According to ML-DFT-r2SCAN, Ti7In2Bi2Sb4Pt8 (C2) has an electronic permittivity of 19.6.

According to ML-r2SCAN+rVV10, amorphous aluminum-yttrium-silicon (37 at.% Al, 34 at.% Y and 29 at.% Si, density 2.272 g/cm³) (remark: a learned potential made the glass) has a formation energy of -0.39 eV/atom.